ML-HSE06+SOC gives the Al₀.₁₂₅Ga₀.₈₇₅As₀.₈₇₅Sb₀.₁₂₅/Al₀.₂₅Ga₀.₇₅As₀.₈₁₂₅Sb₀.₁₈₇₅ heterojunction grown on In₀.₅Al₀.₅As(001) (remark: this method failed a lab check) a hole barrier from the first layer into the second of 0.0 eV.
ML-HSE06+SOC gives the Zn₀.₂₅Cd₀.₇₅S₀.₅Se₀.₅/Al₀.₅₆₂₅In₀.₄₃₇₅As heterojunction grown on In₀.₃₇₅Al₀.₆₂₅As(001) (remark: this method failed a lab check) a hole barrier from the first layer into the second of -0.8 eV.
ML-HSE06+SOC gives the Mg₀.₉₃₇₅Hg₀.₀₆₂₅S/ZnTe heterojunction grown on Zn₀.₅₆₂₅Cd₀.₄₃₇₅Te(001) (remark: this method failed a lab check) a hole barrier from the first layer into the second of -1.6 eV.
ML-HSE06+SOC predicts that In0.3125Al0.1875Ga0.5Sb/Al0.0625Ga0.9375Sb on GaSb(001) (remark: this method failed a lab check) has a hole barrier from the first layer into the second of 0.1 eV.